Neural-network predictions for real and hypothetical materials (not simulated directly):

compound & space group & theory & remark & largest spin moment within a sphere [μB] \\
\hline
Er₅CuZn₂ & I4/mmm & ML-DFT (r2SCAN) & 4f moments left out & 0.19 \\
Ba₈CdNi₇F₃₂ & P1 & ML-r2SCAN+U & - & 1.77 \\
La₂FeIrSi₂ & Pnma & ML-DFT (r2SCAN) & - & 2.26 \\
CuNiS₂ & Cmc2₁ & ML-DFT (r2SCAN) & - & 0.70 \\
In₂NiPd₉ & P4/mmm & ML-DFT (r2SCAN) & - & 1.28 \\
TiCu5Al & P4/mmm & ML-DFT (r2SCAN) & - & 0.47 \\
ThIr₂As & P2₁/c & ML-DFT (r2SCAN) & - & 0.20 \\
Co₃Te₂S₄ & P3m1 & ML-r2SCAN+rVV10 & - & 1.04 \\
BaCoNbO5 & C2/c & ML-r2SCAN+U & - & 2.89 \\
Ti₃AgNi₂ & P4/mmm & ML-DFT (r2SCAN) & - & 0.66 \\
K4U2Cu4Se7S & P4/mmm & ML-r2SCAN+rVV10 & - & 1.94 \\
K6OsO6 & R-3 & ML-DFT (r2SCAN) & - & 0.79 \\
Pb₈Ti₁₅MoO₄₀ & Cm & ML-r2SCAN+U & - & 1.12 \\
SrMg₂Fe₂C₂ & Imm2 & ML-DFT (r2SCAN) & - & 1.88 \\
Ca₂CrSnO₆ & I4/mmm & ML-r2SCAN+U & - & 1.66 \\
Cu₂NiAlS₄ & C2 & ML-DFT (r2SCAN) & - & 1.15 \\
Al2VBr8 & Pnnm & ML-r2SCAN+U+rVV10 & - & 2.61 \\
Ba2EuMo3O7 & C2221 & ML-DFT (r2SCAN) & - & 6.63 \\
Zr2Mn3Zn & P63/mmc & ML-DFT (r2SCAN) & - & 3.41 \\
BaCoF4 & Cc & ML-r2SCAN+U & - & 2.64 \\
Sr2Mn3FeP8O28 & C222 & ML-r2SCAN+U & - & 4.04 \\
SbGaCr₂O₆ & R3 & ML-r2SCAN+U & - & 2.55 \\
CaCu₂Ga₂C & P4/mmm & ML-DFT (r2SCAN) & - & 0.25 \\
BaMg₂Pu₂O₇ & I4/mmm & ML-DFT (r2SCAN) & - & 3.51 \\
Zr₂IrBi & P2₁/m & ML-DFT (r2SCAN) & - & 0.18 \\
FeRuP₆ & C2/m & ML-r2SCAN+rVV10 & - & 0.87 \\
Cu₄VO₂(SO₄)₂ & C2/m & ML-r2SCAN+U & - & 0.93 \\
SrMnP₂ & P4/nmm & ML-DFT (r2SCAN) & - & 3.48 \\
CoGeO₃ & R3̄ & ML-r2SCAN+U & - & 2.56 \\
NpMg₄Zn₈ & I4/mmm & ML-DFT (r2SCAN) & - & 3.70 \\
Li₂TiMnSe₂S₂ & P1̄ & ML-DFT (r2SCAN) & - & 4.15 \\
SmFe2Ga2N & P4/mmm & ML-DFT (r2SCAN) & 4f moments left out & 2.28 \\